Output of a DFT surrogate for known or invented materials (not simulated directly)

ZrNi3 on H-terminated diamond(001) by ML-r²SCAN with HSE06 band edges (remark: this method failed a lab check) => electron barrier height 4.25 eV
film of Pt5Ga3 on ZnO(0001) by ML-r²SCAN with HSE06 band edges (remark: this method failed a lab check) => electron barrier height 0.22 eV
film of V3Ge on Si(100), with Ti segregated at the interface by ML-r²SCAN with HSE06 band edges (remark: this method failed a lab check) => electron barrier height 0.42 eV
film of ScGa2 on β-Ga2O3(010) by ML-r²SCAN with HSE06 band edges (remark: this method failed a lab check) => electron barrier height 0.04 eV
Ni2P on AlN(000-1) by ML-r²SCAN with HSE06 band edges (remark: this method failed a lab check) => electron barrier height 2.43 eV
film of Ni3Sn4 on AlGaN2(0001) by ML-r²SCAN with HSE06 band edges (remark: this method failed a lab check) => electron barrier height 1.71 eV
film of C49-TiSi2 on β-Ga2O3(001) by ML-r²SCAN with HSE06 band edges (remark: this method failed a lab check) => electron barrier height 0.02 eV
film of ScIn3 on α-Ga2O3(0001) by ML-r²SCAN with HSE06 band edges (remark: this method failed a lab check) => electron barrier height 0.21 eV